Properties predicted by machine learning for materials that may not exist (not simulated directly):

formula	symmetry	case	theory	result
tetragonal Ag2MgSiTe4	I-42m	absolute temperature 300 K	ML-r2SCAN+rVV10	lattice thermal conductivity κ_l in the absence of isotopic disorder 1.01 W/(m·K)
hexagonal Sc3WO6(BO3)	P6_3	absolute temperature 300 K	ML-DFT-r2SCAN	lattice thermal conductivity κ_l in the absence of isotopic disorder 3.9 W/(m·K)
trigonal Sn3Se4O2	P3m1	absolute temperature 300 K	ML-DFT-r2SCAN	lattice thermal conductivity κ_l in the absence of isotopic disorder 6.8 W/(m·K)
triclinic Mg2InMoO6	P1	absolute temperature 300 K	ML-r2SCAN+U	lattice thermal conductivity κ_l in the absence of isotopic disorder 6.9 W/(m·K)
monoclinic Cs2ZnSnTe2Se2	C2	absolute temperature 300 K	ML-r2SCAN+rVV10	lattice thermal conductivity κ_l in the absence of isotopic disorder 0.61 W/(m·K)
monoclinic GeW2O8	C2/m	-	ML-r2SCAN+rVV10	directionally averaged lattice thermal conductivity κ_l at 300 K for a monoisotopic composition (Peierls–Boltzmann equation, r2SCAN) 10.0 W/(m·K)
FeTe(TeK)	Pmn21	at 300 K	ML-r2SCAN+U	lattice thermal conductivity κ_l in the absence of isotopic disorder 0.72 W/(m·K)
GeOsS	P213	at 300 K	ML-DFT-r2SCAN	lattice thermal conductivity κ_l in the absence of isotopic disorder 20.2 W/(m·K)
trigonal GeSiO3	P-3	temperature: 300	ML-r2SCAN+rVV10	directionally averaged lattice thermal conductivity κ_l at 300 K for a monoisotopic composition (Peierls–Boltzmann equation, r2SCAN) 21.3 W/(m·K)
rhombohedral Ni2CoTaO6	R3	absolute temperature 300 K	ML-r2SCAN+U	lattice thermal conductivity κ_l in the absence of isotopic disorder 14.0 W/(m·K)
triclinic Pu2ThV2SeO15	P-1	temperature: 300	ML-DFT-r2SCAN	directionally averaged lattice thermal conductivity κ_l at 300 K for a monoisotopic composition (Peierls–Boltzmann equation, r2SCAN) 1.80 W/(m·K)
trigonal GeDyBi3Si3O13	P3	temperature: 300	ML-DFT-r2SCAN	directionally averaged lattice thermal conductivity κ_l at 300 K for a monoisotopic composition (Peierls–Boltzmann equation, r2SCAN) 1.12 W/(m·K)
orthorhombic KLiCe2Se4	Ibca	absolute temperature 300 K	ML-DFT-r2SCAN	lattice thermal conductivity κ_l in the absence of isotopic disorder 2.21 W/(m·K)
tetragonal Ba2ZnO2Te	P4/mbm	absolute temperature 300 K	ML-DFT-r2SCAN	lattice thermal conductivity κ_l in the absence of isotopic disorder 2.45 W/(m·K)
orthorhombic Cu4ZnFeGe2S8	Amm2	absolute temperature 300 K	ML-DFT-r2SCAN	lattice thermal conductivity κ_l in the absence of isotopic disorder 9.2 W/(m·K)
orthorhombic LaAuO3	Pbcm	absolute temperature 300 K	ML-DFT-r2SCAN	lattice thermal conductivity κ_l in the absence of isotopic disorder 8.3 W/(m·K)
orthorhombic OsW23N48	C222	-	ML-r2SCAN+rVV10	directionally averaged lattice thermal conductivity κ_l at 300 K for a monoisotopic composition (Peierls–Boltzmann equation, r2SCAN) 6.2 W/(m·K)
HgMnGa4S8	C2	at 300 K	ML-DFT-r2SCAN	lattice thermal conductivity κ_l in the absence of isotopic disorder 2.85 W/(m·K)
cubic SrCaThPo2S2	P2_13	absolute temperature 300 K	ML-DFT-r2SCAN	lattice thermal conductivity κ_l in the absence of isotopic disorder 1.14 W/(m·K)
tetragonal NaTlGa2Fe4Te8	I-42m	absolute temperature 300 K	ML-r2SCAN+rVV10	lattice thermal conductivity κ_l in the absence of isotopic disorder 0.57 W/(m·K)
tetragonal Ga2UO6	P4_2/mnm	-	ML-DFT-r2SCAN	directionally averaged lattice thermal conductivity κ_l at 300 K for a monoisotopic composition (Peierls–Boltzmann equation, r2SCAN) 6.4 W/(m·K)
TiMn2V2Ag2O10	Cmcm	at 300 K	ML-r2SCAN+U	lattice thermal conductivity κ_l in the absence of isotopic disorder 1.63 W/(m·K)
monoclinic Ho2Sn4O11	C2/c	absolute temperature 300 K	ML-DFT-r2SCAN	lattice thermal conductivity κ_l in the absence of isotopic disorder 4.5 W/(m·K)
trigonal FrAu3S2	P-3m1	absolute temperature 300 K	ML-r2SCAN+rVV10	lattice thermal conductivity κ_l in the absence of isotopic disorder 0.57 W/(m·K)